Estimated by a model fitted to DFT

Crystal & Functional & Remark & Interfacial work of separation [J/m2] \\
\hline
Cmcm Gd3NbO7(111) on Pnnm FeAs2(010) & ML-r2SCAN+rVV10 & - & 0.82 \\
film of rubidium auride (100) [Pm-3m] on barium zirconate (100) [Pm-3m] & ML-r2SCAN+rVV10 & - & 0.91 \\
film of silver subfluoride (01-11) [P-3m1] on NiMnSb(110) [F-43m] & ML-r2SCAN+rVV10 & - & 1.77 \\
film of dicobalt silicide (001) [Pnma] on cobalt(10-11) [P63/mmc] & ML-r2SCAN+rVV10 & - & 4.25 \\
film of indium antimonide (110) [F-43m] on lutetium niobate (110) [C2/c] & ML-r2SCAN+rVV10 & - & 0.44 \\
Cc Cu2SiSe3(010) on R-3m RbNdS2(10-11) & ML-r2SCAN+rVV10 & - & 0.44 \\
film of vanadium aluminum carbide (0001) [P63/mmc] on thorium monophosphide (100) [Fm-3m] & ML-r2SCAN+rVV10 & - & 3.06 \\
film of Y6WO12(11-20) [R-3] on RbHoO2(10-14) [R-3m] & ML-r2SCAN+rVV10 & - & 1.11 \\
film of tantalum dioxide (100) [P42/mnm] on Ba3SnO(111) [Pm-3m] & ML-r2SCAN+rVV10 & - & 1.32 \\
film of Ca4Sb2O(001) [I4/mmm] on BaHfN2(001) [P4/nmm] & ML-r2SCAN+rVV10 & - & 0.49 \\
film of molybdenum disilicide (001) [I4/mmm] on copper zinc silicon sulfide (110) [Pmn21] & ML-r2SCAN+rVV10 & this method failed a lab check: work of separation & 1.09 \\
film of NdMg2(111) [Fd-3m] on cadmium chloride (0001) [R-3m] & ML-r2SCAN+rVV10 & this method failed a lab check: work of separation & 1.09 \\
Pm-3m LaCd(110) on Pnma LaGaO3(110) & ML-r2SCAN+rVV10 & this method failed a lab check: work of separation & 2.07 \\
film of titanium aluminum carbide 312 (0001) [P63/mmc] on Ti6Ge5(110) [Ibam] & ML-r2SCAN+rVV10 & - & 4.02 \\
film of gold(110) [Fm-3m] on Ta3Al2C(100) [P4132] & ML-r2SCAN+rVV10 & - & 3.68 \\
film of dititanium oxide (0001) [P-3m1] on aluminum diboride (0001) [P6/mmm] & ML-r2SCAN+rVV10 & - & 7.36 \\
P6/mmm VB2(10-11) on R-3m PtCoO2(11-20) & ML-r2SCAN+rVV10 & - & 2.53 \\
film of LuMg(110) [Pm-3m] on yttrium monoselenide (100) [Fm-3m] & ML-r2SCAN+rVV10 & - & 1.25 \\
film of scandium trialuminide (110) [Pm-3m] on V2GaC(10-10) [P63/mmc] & ML-r2SCAN+rVV10 & - & 2.21 \\
P63mc MoN(10-10) on Pm-3m YMg(110) & ML-r2SCAN+rVV10 & - & 3.39 \\
film of Ta4N5(001) [I4/m] on Pd2Ge(10-10) [P-62m] & ML-r2SCAN+rVV10 & - & 2.32 \\
film of copper(I) iodide (10-10) [P63mc] on tristrontium silicate (101) [P4/ncc] & ML-r2SCAN+rVV10 & - & 0.75 \\
film of ZrPtGe(100) [Pnma] on lanthanum aluminate (01-12) [R-3c] & ML-r2SCAN+rVV10 & this method failed a lab check: work of separation & 2.08 \\
film of tin(110) [I41/amd] on molybdenum diphosphide (021) [Cmc21] & ML-r2SCAN+rVV10 & - & 1.72 \\